# Predictions of a model fitted to DFT for known or invented materials

crystal  symmetry  method  remark  predicted dE_g/d ln V [eV]
CdNiSe2  P3m1, trigonal  ML-r²SCAN+rVV10  -  1.1
GdO2  I4/mmm, tetragonal  ML-r2SCAN  -  -1.1
Zr7SiO16  I-4, tetragonal  ML-r2SCAN  -  -2.5
SrV2O6  C222  ML-r2SCAN  -  0.4
Gd4Tl2ZnHO7  I-42m, tetragonal  ML-r²SCAN+rVV10  -  0.7
HgKCl4  P-1  ML-r²SCAN+rVV10  -  1.0
K2PtO3  Fddd, orthorhombic  ML-r2SCAN  -  -0.8
Y2SnTe4  P4122, tetragonal  ML-r2SCAN  -  3.6
InAsO3  R3m, rhombohedral  ML-r²SCAN+rVV10  -  -6.8
Tb3WO6(AlO3)  P63, hexagonal  ML-r2SCAN  4f levels left out  -0.3